Neural-network predictions for possibly hypothetical materials.

1. HfC (hafnium carbide) [Fm-3m], (110) facet: ML-r2SCAN E<sub>surf</sub> 3.3 J m-2
2. Cu2Au7In3O6 [C2/m], (131) surface: ML-r2SCAN E<sub>surf</sub> 0.7 J m-2